Estimates, from a fitted model

Columns: ML-estimated work function [eV]; ML-estimated rigidity modulus [GPa]; ML-estimated average atomic volume [Å³ per atom]; ML-estimated Debye temperature θ_D [K]
GaO 5.05, 38.1, 14.67, 375
Zn₁.₆₇Sn₀.₃₃N₂ 4.65, 74, 11.73, 475
F₃Zn 7.76, 25.8, 12.13, 347
Ta₁₅InW₁₂ 4.53, 95, 17.13, 297
RbP₂Ru₂ 1.39, 33.3, 21.2, 268
S2O 5.08, 6.1, 22.0, 192
Hg₀.₉₅Cd₀.₀₅ 4.21, 7.6, 23.6, 81.8
KYb₂As₂ 2.61, 22.4, 27.2, 190
Rb₄Si₂₃ 3.56, 50, 20.6, 446
H₀.₀₈F₀.₉₂ 6.62, 4.04, 14.28, 169
Er₀.₉₆Lu₀.₀₄ 3.22, 28.5, 30.5, 188
La₀.₁Sr₀.₉B₆ 2.94, 115, 10.64, 804
CuH₂Ti₂OIN₃ 4.64, 26.4, 13.73, 305
Na₄SeI₂O₄ 4.48, 12.4, 20.5, 219
Zn₂C 4.40, 87, 11.80, 506
NaOs₂N₂ 3.18, 75, 12.31, 330
LiGe2O4 5.38, 43.5, 11.11, 468
Eu₂Ge₅P₆Se₁₈S₆ 5.06, 12.2, 26.4, 182
Bi₂NiO₄ 5.15, 30.3, 14.70, 252
Cs₃Zr 1.85, 1.60, 79.2, 59.0
V₃C 4.07, 106, 11.18, 592
Te₂As₂Se 5.02, 21.2, 26.7, 198
Y₂Te₂S 4.48, 26.1, 29.4, 232
GeAs₂S₆ (R3) 5.33, 10.8, 24.7, 209
Ca₃BO 2.53, 41.0, 19.86, 460
BaFe1.82Co0.18As2 3.19, 40.1, 20.4, 298
SbBr2 4.91, 7.5, 33.3, 135
Er₀.₂Ca₀.₈Mn₆ 3.52, 53, 15.33, 360
Rb₀.₀₁Cs₀.₉₉ 1.96, 0.71, 111.6, 39.7
Ge₀.₇N₂Sn₁.₃ 4.88, 68, 14.71, 396
Bi₂Ta₃N₆ 4.40, 83, 13.84, 312
La₀.₈Tb₀.₂B₆.₀₉ 2.89, 120, 10.19, 717